Surrogate-model predictions

According to ML-predicted HSE06, a complex of substitutional Mo on the Hf sublattice and Si in place of one Hf atom in polar orthorhombic HfO2 (Pca21) has a binding energy, neutral complex from neutral partners of 0.14 eV.
According to surrogate HSE06, a Ni interstitial beside a Sn atom occupying a Ga site in wurtzite GaN (remark: shallow levels aren't counted) has a position of the +2/+1 level above the VBM of 1.21 eV.
At the ML-predicted HSE06 level, a nearest-neighbor pair of tantalum replacing a molybdenum atom and lithium at a molybdenum site in bulk 2H-MoS2 (remark: shallow levels aren't counted) shows a position of the 0/-1 level above the VBM of 0.22 eV.
According to ML-estimated HSE06, Zn on Si's site next to interstitial C in α-quartz SiO2 (remark: shallow levels aren't counted) has a thermodynamic +1/0 level above the valence band of 2.89 eV.
According to ML-HSE06, the Ti_Ca-Co_i pair in fluorite CaF2 (remark: shallow levels aren't counted) has a ε(+4/+3) above the valence band maximum of 3.1 eV.
At the ML-estimated HSE06 level, Ta at a site normally held by In in the first coordination shell of the Ge_In substitutional defect in zinc-blende InP (F-43m) (remark: shallow levels aren't counted) shows a transition level for +3/+2 relative to the VBM of 0.7 eV.
According to surrogate HSE06, substitutional Se on the O site with Sr at a site normally held by Zr as its nearest neighbour in monoclinic ZrO2 has a binding energy (positive if they attract) (Se_O(+4) + Sr_Zr(0) → Se_O–Sr_Zr(+4)) of 1.56 eV.
According to ML-estimated HSE06, Zn on Si's site next to interstitial N in diamond cubic Si has a binding energy of the 0 complex of 1.55 eV.
At the ML-HSE06 level, the Mn_La-Cu_i pair in hexagonal La2O3 (remark: shallow levels aren't counted) shows a +4/+3 level relative to the VBM of 0.38 eV.
At the ML-predicted HSE06 level, Cl at a site normally held by C directly beside Pt occupying one C site in 4H-SiC (remark: shallow levels aren't counted) shows a +1/0 charge-state transition energy above the VBM of 2.33 eV.
According to ML-estimated HSE06, a complex of C substituting for S and Sn at a site normally held by W at nearest-neighbour separation in 2H-WS2 has a Fermi-level-dependent binding energy at the conduction band's bottom of -0.76 eV.
At the estimated r2SCAN level, Ba on Si moving with a neighbouring V_Si in NiSi2 (Fm-3m) (fluorite-type) shows a migration barrier of 2.03 eV.
At the ML-HSE06 level, a N_i interstitial next to interstitial Na in C (Fd-3m) shows a stabilization energy of the pair in N_i(-1) + Na_i(+1) → N_i–Na_i(0) of 2.66 eV.
At the surrogate HSE06 level, the Hf_In-C_i pair in bixbyite In2O3 shows a binding energy (positive if they attract) (between neutral defects) of 0.31 eV.
According to ML-predicted HSE06, Mo replacing an Al atom next to a Li atom at an interstitial site in zinc-blende AlAs has a binding energy (positive if they attract) (Mo_Al(-1) + Li_i(+1) → Mo_Al–Li_i(0)) of 0.72 eV.
According to ML-predicted HSE06, Na on the Al site next to a Li_i interstitial in α-Al2O3 (R-3c) has a binding energy (positive if they attract) (Na_Al(+1) + Li_i(+1) → Na_Al–Li_i(+2)) of 0.23 eV.
According to ML-predicted r2SCAN, P(i) [+1] in ZnTe (zinc-blende) has a diffusion barrier of 0.49 eV.
At the ML-HSE06 level, the 1NN complex of a single Ta atom replacing W with Zr substituting for W in 2H-WSe2 shows a binding energy (positive if they attract) (between neutral defects) of 0.15 eV.
At the surrogate HSE06 level, Te on the Sb site beside substitutional Hf on the Ga sublattice in zinc-blende GaSb shows a charge-neutral pair binding energy of 0.19 eV.
According to surrogate HSE06, C on O's site next to a vacancy of O in litharge-type SnO (remark: shallow levels aren't counted) has an energy of the +4/0 transition above the valence band top of 0.27 eV.
According to ML-HSE06, a complex of a vacancy on the Se sublattice and substitutional Y on the Zn site at nearest-neighbour separation in zinc-blende ZnSe (remark: shallow levels aren't counted) has a position of the +3/+1 level above the VBM of 0.83 eV.
According to ML-predicted HSE06, the Al_Ge-Cr_i complex in α-quartz GeO2 (P3121) has a binding energy for E_F pinned at the conduction band's bottom of 0.42 eV.
At the surrogate HSE06 level, the nearest-neighbour pair of N occupying one O site and one Mn atom in an interstitial position in rutile TiO2 shows a binding energy of the pair in charge state +8 of -0.31 eV.
According to surrogate HSE06, the 1NN complex of W substituting for Cu with the Si-on-Cu substitution in Cu2O (Pn-3m) (remark: shallow levels aren't counted) has a transition level for +2/+1 relative to the VBM of 0.83 eV.
At the surrogate HSE06 level, a complex of substitutional B on the N sublattice and an extra, interstitial Cu atom in h-BN shows a binding energy at E_F = mid-gap of 2.36 eV.
According to surrogate HSE06, hafnium in place of one aluminum atom paired with substitutional rhenium on the aluminum sublattice in wurtzite AlN (P63mc) has a binding energy for Hf_Al(0) + Re_Al(-1) → Hf_Al–Re_Al(-1) of 1.22 eV.
According to ML-HSE06, Ca on Sn's site next to W on Sn's site in rutile SnO2 has a neutral-state association energy of 5.17 eV.
According to estimated HSE06, Ge on Sc's site next to Zr on Sc's site in cubic Sc2O3 (Ia-3) has a binding energy (positive if they attract) (Ge_Sc(-1) + Zr_Sc(-1) → Ge_Sc–Zr_Sc(-2)) of 0.61 eV.
At the ML-predicted DFT (r2SCAN) level, migration of the vanadium interstitial in rhombohedral lanthanum aluminate (q = +3) shows a migration barrier of 1.83 eV.
According to estimated HSE06, Sc occupying one Hf site as a nearest neighbour of Ti on the Zr sublattice in HfZrO4 (Pc) (an ordered alloy) has a binding energy of the complex formed via Sc_Hf(-1) + Ti_Zr(-2) → Sc_Hf–Ti_Zr(-3) of -0.27 eV.
At the ML-predicted HSE06 level, the first-neighbour pair formed by an interstitial F atom and a single P atom replacing Ga in β-Ga2O3 shows a binding energy with the Fermi level at mid-gap of 0.94 eV.
At the ML-HSE06 level, O occupying one S site adjacent to one Cl atom in an interstitial position in zinc-blende ZnS (remark: shallow levels aren't counted) shows a (+1/0) level measured from the valence band maximum of 1.11 eV.